Estimated by a model fitted to DFT

surrogate r²SCAN+rVV10 gives the hexagonal Zr(0001)/tetragonal TiAl(101) interface a work of separation of 3.62 J/m².
surrogate r²SCAN+rVV10 gives the orthorhombic Mo2C(101)/zinc-blende ZnTe(110) interface (remark: this method failed a lab check: work of separation) a work of separation of 1.86 J/m².
surrogate r²SCAN+rVV10 predicts that the tetragonal CuAl2(211)/rhombohedral Ca2PI(10-14) interface (remark: this method failed a lab check: work of separation) has a work of separation of 1.03 J/m².
surrogate r²SCAN+rVV10 predicts that Cu(001) on top of KBr(110) (remark: this method failed a lab check: a work of adhesion's change between two substrates) has a work of separation of 0.49 J/m².
surrogate r²SCAN+rVV10 gives the bcc Ta(110)/cubic Li3Sb(110) interface (remark: this method failed a lab check: work of separation) a work of separation of 2.24 J/m².
surrogate r²SCAN+rVV10 gives Fm-3m Pd(110) on Pm-3m NbRh3(100) a work of separation of 4.54 J/m².
surrogate r²SCAN+rVV10 predicts that AgMg(110) on top of Ta2O5(111) (remark: this method failed a lab check: a work of adhesion's change between two substrates) has a work of separation of 1.14 J/m².
surrogate r²SCAN+rVV10 predicts that Fm-3m NiSi2(110) on P63/mmc LiO(0001) (remark: this method failed a lab check: work of separation) has a work of separation of 0.85 J/m².
surrogate r²SCAN+rVV10 gives P63/m Ti3Se4(11-20) on Fm-3m Cu(100) a work of separation of 1.18 J/m².
surrogate r²SCAN+rVV10 predicts that Pm-3m Sr3SnO(100) on Pnnm InS(100) (remark: this method failed a lab check: work of separation) has a work of separation of 1.51 J/m².
surrogate r²SCAN+rVV10 predicts that the hexagonal Nb5N6(0001)/β-Ta2N(0001) interface has a work of separation of 2.92 J/m².
surrogate r²SCAN+rVV10 predicts that CoAl(110) on TiO2(110) (rutile structure) (remark: this method failed a lab check: a work of adhesion's change between two substrates) has a work of separation of 1.31 J/m².
surrogate r²SCAN+rVV10 predicts that the hexagonal Ru(10-10)/α-MoB(001) interface has a work of separation of 5.32 J/m².
surrogate r²SCAN+rVV10 gives Pm-3m TmAu(100) on Fd-3m LuRh2(100) a work of separation of 3.56 J/m².
surrogate r²SCAN+rVV10 predicts that Pm-3m BaNbO3(100) on Pm-3m NbIr3(100) has a work of separation of 4.21 J/m².
surrogate r²SCAN+rVV10 predicts that the CsCl-type HoHg(110)/eulytite-type Bi4Ge3O12(100) interface (remark: this method failed a lab check: work of separation) has a work of separation of 2.66 J/m².
surrogate r²SCAN+rVV10 gives the trigonal IrGe4(0001)/kagome CoSn(0001) interface a work of separation of 3.21 J/m².
surrogate r²SCAN+rVV10 predicts that the tetragonal Ta2Se(001)/tetragonal Y2Ge2O7(001) interface (remark: this method failed a lab check: work of separation) has a work of separation of 0.42 J/m².
surrogate r²SCAN+rVV10 gives Nb(110) on LiYF4(112) (scheelite structure) (remark: this method failed a lab check: a work of adhesion's change between two substrates) a work of separation of 0.76 J/m².
surrogate r²SCAN+rVV10 predicts that the β-Mn-type Mo3Al2C(110)/hexagonal Zn(0001) interface has a work of separation of 2.7 J/m².
surrogate r²SCAN+rVV10 predicts that the fcc Au(100)/β-PbF2(111) interface (remark: this method failed a lab check: work of separation) has a work of separation of 0.54 J/m².
surrogate r²SCAN+rVV10 gives Pm-3m Ti3AlC(100) on Pm-3m ThRh3(111) a work of separation of 3.8 J/m².
surrogate r²SCAN+rVV10 gives Pb(001) on top of MoC(10−10) (remark: this method has passed no lab check, and failed one on pairs that react) a work of separation of 1.47 J/m².
surrogate r²SCAN+rVV10 gives the hexagonal Ru(0001)/orthorhombic Si2N2O(100) interface (remark: this method failed a lab check: work of separation) a work of separation of 2.73 J/m².